Values estimated by a neural network for real and hypothetical materials.

| compound | space group | case | theory | remark | result |
|---|---|---|---|---|---|
| a-La0.85Zr0.09Hf0.06O1.57 | - | - | ML-r2SCAN+rVV10 | a learned potential made the glass | gravimetric density 6.35 g/cc |
| K3Sc3HfS8 | R-3m | temperature: 300 | ML-r2SCAN meta-GGA | - | isotope-pure κph at T = 300 K, averaged over directions (BTE, r2SCAN) 2.84 W/(m K) |
| amorphous Na67Nb24Bi9 oxide | - | - | ML-r2SCAN+rVV10 | a learned potential made the glass | Young modulus 44.0 GPa |
| a-Si0.64Zn0.14Al0.14Na0.08O1.67 | - | - | ML-r2SCAN with HSE06's shift | a learned potential made the glass; this method failed a lab check | estimated E_Tauc 5.41 eV |